{"formula": "I4̄3d Y₂C₃(100) contact to P6₃/mmc BN(0001)", "xc": "ML-r2SCAN+rVV10 with HSE06 band edges", "remark": "this method failed a lab check", "electron Schottky barrier [eV]": 1.2}